Machine-learning estimates, not calculations

According to ML-estimated HSE06, Ti on Be's site next to interstitial H in wurtzite BeO [P63mc] has a binding energy (positive = bound) for Ti(Be)^{0} + H(i)^{+} -> (Ti(Be)–H(i))^{+} of 1.95 eV.
At the ML-HSE06 level, a complex of a Si vacancy and a Se-for-C substitution in 4H-CSi [P63mc, #186] shows a binding energy (positive = bound) for Se(C)^{2+} + V(Si)^{2-} -> (Se(C)–V(Si))^{0} of 4.93 eV.